Predictions of a model fitted to DFT (not calculations).

crystal; functional; interface energy per unit area [J/m²]
NbCrN on AlGaAs2(001); ML-DFT-r2SCAN; 0.41